Estimated by a model fitted to DFT

Q: What does estimated HSE06 give for Ni migration by the interstitial mechanism in SrTiO3 (I4/mcm) (tetragonal, charge +3)?
A: The migration barrier is 1.63 eV.

Task: estimate the estimated HSE06 result for interstitial Ga diffusion in orthorhombic YF₃ (Pnma) (1+ charge state).
Answer: migration barrier 0.96 eV

Q: What does estimated r2SCAN give for Ti migration by the interstitial mechanism in BAs (F-43m) (zinc-blende, charge +2)?
A: The migration barrier is 2.51 eV.

Task: estimate the ML-HSE06 result for Pd migration by the interstitial mechanism in LaAlO3 (R-3c) (rhombohedral, charge 0).
Answer: migration barrier 1.03 eV

Q: What does estimated HSE06 give for interstitial Cr diffusion in polar orthorhombic HfO₂ (Pca2₁) (2+ charge state)?
A: The migration barrier is 2.97 eV.

Q: What does ML-estimated r2SCAN give for Sc migration by the interstitial mechanism in LiTaO3 (R3c) (rhombohedral, charge +3)?
A: The migration barrier is 2.59 eV.

Q: What does ML-r2SCAN give for interstitial Zr diffusion in wurtzite GaN (P6₃mc) (2+ charge state)?
A: The migration barrier is 1.73 eV.

Task: estimate the ML-r2SCAN result for Sb migration by the interstitial mechanism in GeO2 (P42/mnm) (rutile, charge +1).
Answer: migration barrier 1.01 eV